Machine-learning estimates (not first-principles results):

Formula  Theory  Remark  Work of separation (WoS) [J/m^2]
Pm-3m FeNi3(100) on Fm-3m ScS(100)  ML-r²SCAN+rVV10  this method failed a lab check  2.4
Sb (0001) (R-3m)/LiPd (10-10) (P-6m2) stack  ML-r²SCAN+rVV10  this method failed a lab check  1.8
P3121 Se(10-10) on Pnna SnWO4(010)  ML-r²SCAN+rVV10  this method failed a lab check  0.3
Mg (10-10) (P63/mmc)/Mo (111) (Im-3m) stack  ML-r²SCAN+rVV10  this method failed a lab check  2.9
BaNiF6 (11-20) (R-3m)/Y3Al5O12 (110) (Ia-3d) stack  ML-r²SCAN+rVV10  this method failed a lab check  1.4
C2/m Ga4GeO8(001) on F-43m InAs(100)  ML-r²SCAN+rVV10  this method failed a lab check  1.0
BaZnF4 (010) (Cmc21)/Al5C3N (0001) (P63/mmc) stack  ML-r²SCAN+rVV10  this method failed a lab check  0.5
YF3 (101) (Pnma)/InP (100) (F-43m) stack, coincidence cell 2  ML-r²SCAN+rVV10  this method failed a lab check  0.6